| formula | symmetry | method | DOS at EF [per eV per atom] |
|---|---|---|---|
| HfNiCuCa intermetallic | Pmmm | ML-r²SCAN | 0.681 |
| Li₃Zn₈ intermetallic | Immm | ML-r²SCAN | 0.243 |
| manganese nickel rhodium arsenide Mn₃Ni₂RhAs₃ | Amm2 | ML-r²SCAN | 0.381 |
| Pd₈AlBi₂ intermetallic | R3m | ML-r²SCAN | 0.382 |
| Y5Rh2In | I4/mcm | ML-r²SCAN | 0.85 |
| Ni₂NS | P6₃/mmc | ML-r²SCAN | 0.522 |
| Ba₆Yb₃ScMn₃S₁₈ | Cmmm | ML-r²SCAN+rVV10 | 0.410 |
| Nb₃Re intermetallic | Fm-3m | ML-r²SCAN | 0.684 |
| NbNiCuIn | C2/m | ML-r²SCAN | 0.505 |
| AuNiZn | Pnma | ML-r²SCAN | 0.432 |
| LaMgRhSi2 | P4/nmm | ML-r²SCAN | 0.319 |
| LaAg₅Sc intermetallic | P4/mmm | ML-r²SCAN | 0.572 |
| Zr₄VN₂P | P2₁/c | ML-r²SCAN | 0.360 |
| Mg₁₀Sn₉Bi₆Pd₂Pt₃ | P4/mmm | ML-r²SCAN | 0.328 |
| Ba5In2Ga | Pbam | ML-r²SCAN | 0.679 |
| Mn₃Ni₉In₃Al intermetallic | C2/m | ML-r²SCAN | 0.473 |
| Y3HfAg4 | P4/mmm | ML-r²SCAN | 0.660 |
| ErPt₃Al₅ intermetallic | Pnma | ML-r²SCAN | 0.339 |
| BaRhLiAs2 | I-4m2 | ML-r²SCAN | 0.592 |
| Ta₂NbInReRu₃ | P31m | ML-r²SCAN | 0.415 |
| tantalum zinc tin carbide Ta₄ZnSnC₂ | P-6m2 | ML-r²SCAN | 0.378 |
| Y₃In₄Ge₂Rh₉ | I4/m | ML-r²SCAN | 0.321 |
| FePdRuSi | F-43m | ML-r²SCAN | 0.673 |
| barium zinc tin telluride Ba₂ZnSnTe₅ | Cmc2₁ | ML-r²SCAN+rVV10 | 0.223 |